Estimates for ideal, clean interfaces

compound, functional, remark, result
I4₁/amd Sn(100) grown on C2/m Pt₃Si(101̄), estimated r2SCAN+rVV10, -, interface separation energy 2.12 J/m^2
P2₁3 RhSi(100) grown on P6₃mc GaN(101̄0), estimated r2SCAN+rVV10, this method failed a lab check: work of separation, interface separation energy 2.12 J/m^2
Fd3̄m YNi₂(100) grown on I4̄2d SiO₂(001), estimated r2SCAN+rVV10, this method failed a lab check: work of separation, interface separation energy 4.29 J/m^2
P6₃/mcm Sc₅Ge₃(0001) grown on Fm3̄m SnTe(111), estimated r2SCAN+rVV10, this method failed a lab check: work of separation, interface separation energy 2.07 J/m^2
Im3̄m Na(100) grown on Pm3̄m Ti₃InN(111), estimated r2SCAN+rVV10, -, interface separation energy 1.07 J/m^2
Cmcm ZrSi(111) on Fm-3m Pt(110), estimated r2SCAN+rVV10, -, interface separation energy 4.52 J/m^2
Ti(0001) deposited on MgSiN₂(100), estimated r2SCAN+rVV10, this method failed its lab check, work of interfacial separation per unit area 3.04 J/m^2
Pmmn Ag3Sn(001) on Im-3m Li(100), estimated r2SCAN+rVV10, -, interface separation energy 1.69 J/m^2
P3̄m1 MgO₂H₂(0001) grown on P6₃mc CdSe(0001)A, estimated r2SCAN+rVV10, -, interface separation energy 0.28 J/m^2
Pm3̄n W(100) grown on R3̄m HgIn(101̄4), estimated r2SCAN+rVV10, -, interface separation energy 2.96 J/m^2
Pnma SrNbO₃(101) grown on F4̄3m LiAlSi(100), estimated r2SCAN+rVV10, this method failed a lab check: work of separation, interface separation energy 2.22 J/m^2
Cmcm ScGe(010) grown on P6₃/mmc Ru(0001), estimated r2SCAN+rVV10, -, interface separation energy 3.29 J/m^2